Neural-network predictions for possibly hypothetical materials:

With ML-r2SCAN+rVV10, we obtain for an Ir(111) contact to 1L phosphorene a work of separation without relaxation of 3.4 J/m^2.

With ML-r2SCAN+rVV10, we obtain for a ZrSiTe contact to 1L ZrSe2 a work of separation without relaxation of 0.3 J/m^2.

Calculations on monolayer PtSe2 on Ni(111) with ML-r2SCAN+rVV10 yield a work of separation without relaxation of 1.6 J/m^2.

With ML-r2SCAN+rVV10, we obtain for monolayer GaS on HfTe2 a work of separation without relaxation of 0.2 J/m^2.

Calculations on a Pd(111) contact to 1L ZrS3 with ML-r2SCAN+rVV10 yield a work of separation without relaxation of 1.8 J/m^2.

With ML-r2SCAN+rVV10, we obtain for a Zn(0001) contact to 1L WSe2 a work of separation without relaxation of 0.4 J/m^2.

Calculations on an Ir(110) contact to 1L h-BN with ML-r2SCAN+rVV10 yield a work of separation without relaxation of 1.0 J/m^2.

Calculations on a W(110) contact to 1L BiOCl with ML-r2SCAN+rVV10 yield a work of separation without relaxation of 0.6 J/m^2.

With ML-r2SCAN+rVV10, we obtain for a CuZn(110) contact to 1L Sb2Te3 a work of separation without relaxation of 0.8 J/m^2.

With ML-r2SCAN+rVV10, we obtain for an In(001) contact to 1L HfS2 a work of separation without relaxation of 0.5 J/m^2.

With ML-r2SCAN+rVV10, we obtain for monolayer GeS on Au(100) a work of separation without relaxation of 1.0 J/m^2.

Calculations on a NbN(100) contact to 1L WSi2N4 with ML-r2SCAN+rVV10 yield a work of separation without relaxation of 0.6 J/m^2.